# Surrogate-model predictions (not calculations)

ML-r2SCAN meta-GGA gives La2Mn3B2SeO8 (R-3c) (temperature: 300) an isotope-pure κph at room temperature, averaged over directions (BTE, r2SCAN) of 1.7 W/m·K. ML-r2SCAN+rVV10 gives glassy 51.4TiO2-36.9ZrO2-11.7Al2O3 (mol%) (remark: a learned potential made the glass) a mass density ρm of 4.4 g/cm³.